Machine-learning estimates, not calculations

Compound	Symmetry	System	Functional	Remark	Result
4H-SiC	P63mc	S on C's site next to Te on Si's site	surrogate HSE06	shallow levels aren't counted	(+4/+2) defect level above the top of the valence band 0.76 eV
α-Al2O3	R-3c	Se on O's site next to Y on Al's site	surrogate HSE06	-	pair binding energy (positive = bound) for Se_O⁺¹ + Y_Al⁰ → (Se_O-Y_Al)⁺¹ 0.46 eV
monoclinic hafnium oxide	P21/c	interstitial bromine diffusion, 3+ charge state	ML-estimated HSE06	-	migration barrier 2.39 eV
alpha-quartz silica	-	Sb_Si–Hf_Si center	ML-HSE06	-	pair binding energy (positive = bound) for Hf_Si⁰ + Sb_Si⁻¹ → (Hf_Si-Sb_Si)⁻¹ 0.54 eV